Estimated by a model fitted to DFT

surrogate r²SCAN+rVV10 run on Au (100) [Fm-3m]/TiW (100) [Fd-3m] [bcc (100)] interface finished: interfacial work of separation = 3.93 J/m2